Machine-learning estimates, not calculations

estimated r2SCAN+rVV10 run on CuAl(11-2) (C2/m) grown on YAg(110) (Pm-3m) finished: ideal work of separation (W_sep) = 2.6 J m⁻²
estimated r2SCAN+rVV10 run on ZrC(100) (Fm-3m) grown on Na2PtO2(001) (Immm) (remark: this method failed a lab check: work of separation) finished: ideal work of separation (W_sep) = 0.64 J m⁻²
estimated r2SCAN+rVV10 run on Sc5Si3(10-10) (P6_3/mcm) grown on CsAgO(110) (I4/m) (remark: this method failed a lab check: work of separation) finished: ideal work of separation (W_sep) = 2.01 J m⁻²
estimated r2SCAN+rVV10 run on PtGe2(110) (Pnnm) grown on RhSi(100) (P2_13) finished: ideal work of separation (W_sep) = 1.8 J m⁻²
estimated r2SCAN+rVV10 run on Pm-3m Na3OCl(110) on R-3m Bi2GeTe4(0001) finished: ideal work of separation (W_sep) = 0.36 J m⁻²
estimated r2SCAN+rVV10 run on GaSb(110) (F-43m) grown on LaFeO3(100) (Pnma) finished: ideal work of separation (W_sep) = 0.8 J m⁻²
estimated r2SCAN+rVV10 run on Co2MnSn(111) (Fm-3m) grown on Hf2Si(211) (I4/mcm) finished: ideal work of separation (W_sep) = 4.45 J m⁻²
estimated r2SCAN+rVV10 run on RuB2(001) (Pmmn) grown on Pd2Si(11-21) (P-62m) finished: ideal work of separation (W_sep) = 3.52 J m⁻²